Surrogate-model predictions

| compound | functional | remark | work per unit area to separate the interface into two free surfaces [J m⁻²] |
|---|---|---|---|
| P63/mmc Co(10-10) on P2/c GdTaO4(010) | surrogate r2SCAN+rVV10 | this method failed a lab check: work of separation | 1.16 |